Calculated results with some random noise added

Nb on the Hf sublattice and substitutional La on the Hf site side by side in monoclinic HfO2 was studied in approximate HSE06, where its binding energy (attraction positive) for La_Hf(-1) + Nb_Hf(-1) → La_Hf–Nb_Hf(-2) equals -0.24 eV. Within approximate HSE06, one Y atom in place of a host Al atom as a nearest neighbour of one O atom in an interstitial position in α-Al2O3 (remark: Y_Al–O_i(-2) is lower with its parts further apart) is found to have an energy of the 0/-2 transition above the valence band top of 3.98 eV. An extra Na atom between lattice sites next to one Zr atom in place of a host Si atom in alpha-quartz SiO2 in P3221 was studied in approximate HSE06, where its complex binding energy with E_F at mid-gap equals 0.26 eV. Within approximate HSE06, the Hf_Zr-N_O pair in monoclinic ZrO2 (remark: Hf_Zr–N_O(+5) may not be converged) is found to have a Fermi-level-dependent binding energy at the host's own trapped hole's level of 0.25 eV. Within approximate HSE06, C at a site normally held by Si paired with the Si monovacancy at nearest-neighbour distance in 3C-SiC in F-43m (remark: C_Si–v_Si can rearrange into a lower defect; v_Si can rearrange into a lower defect) is found to have a pair binding energy (C_Si(0) + v_Si(-1) → C_Si–v_Si(-1)) of 0.39 eV. Within approximate HSE06, Si on Ga's site next to interstitial H in β-Ga2O3 is found to have a binding energy associated with Si_Ga(+1) + H_i(+1) + 2 e⁻ → Si_Ga–H_i(0) of 0.2 eV. A Hf_Al substitution beside hafnium at an aluminum site in w-AlN was studied in approximate HSE06, where its binding energy of the pair in charge state -2 equals 1.39 eV. C on Si moving with a neighbouring V_Si with charge 0 in silicon (unpaired electrons: 2) was studied in approximate r2SCAN (remark: If the spin changes on the way, to 0 unpaired electrons, the barrier in r2SCAN could be as low as 2.46 eV; If the spin changes on the way, to 0 unpaired electrons, the barrier in HSE06 could be as low as 2.37 eV), where its hopping barrier for long-range diffusion (in all three dimensions) equals 2.25 eV.